Estimates, from a fitted model

Table. ML-estimated heat of formation [eV/atom].
cesium tetrafluoroaurate | -1.88
F₆SnSr | -3.28
GeO | -1.41
iron(III) sulfide | -0.54
AsK₇Se₆ | -1.15
Cu₁₂P₄S₁₃ | -0.32
potassium tetrabromogallate (P2₁/c) | -1.43
BaGa₆O₂₅Se₆W | -1.69
Zr0.837Hf0.093Te2 | -0.99
potassium thiogallate | -1.26
K₂Ni₃O₄ | -1.38
Pnma CsCdI3 | -1.18
Ag3SbSe3 | -0.18
La₃O₁₄P₃Ru | -3.03
NaPd2 | -0.19
Fm-3c CeZn13 | -0.20
LaCd2Sn2As5 | -0.44
OPbSc₃ | -1.64
Cu0.06Ti0.94H1.5 | -0.46
C2/c BO₄Sb | -2.02
Cu₂O₄Si | -1.79
In₂MoP₄ | -0.28
GeH₂O₅Sr₂ | -2.35
Al₃La₄O₂₃Si₄Y₃ | -3.67